Neural-network predictions for possibly hypothetical materials (not calculations)

ML-r2SCAN+rVV10 run on Cs2NaInAs2 (Ibam, #72) finished: bulk modulus K = 22 GPa
an ML model of the study of a defect (r2SCAN, against HSE06's band edges) run on CaHfO3 (I4/mcm, #140), Na interstitial (remark: further charges may be stable) finished: E_form (mid-gap Fermi level, growth conditions favoring the defect) = 1.6 eV
ML-r2SCAN+rVV10 with HSE06 band edges run on Cd2GeAs4(100) (Pnma) contacted by Y3Ge5(010) (Fdd2) (remark: this method failed a lab check) finished: φBn = 0.5 eV
ML-r2SCAN+rVV10 run on interface between molybdenum(110) and gallium nitride (11−20) (wurtzite structure) (remark: this method failed a lab check) finished: work of separation = 2.9 J/m2
ML-r2SCAN run on Gd24Ga7AlO48 (Cm) finished: hole effective mass mh* = 8 m_0
ML-r2SCAN with HSE06 band edges run on LiZnPO4 (P2_1/c, #14), Mg-on-Li substitution (remark: further charges may be stable) finished: trap level Et − Ev (0/+) = 5.3 eV
ML-r2SCAN+rVV10 run on glassy Si21.4Al10.5La3B2.6O53.1N9.4 (remark: a learned potential made the glass) finished: Young modulus = 96 GPa
ML-r2SCAN run on Mg2AsN3 (Cmc2_1, #36) finished: average linear thermal expansivity at T = 300 K = 5 ppm/°C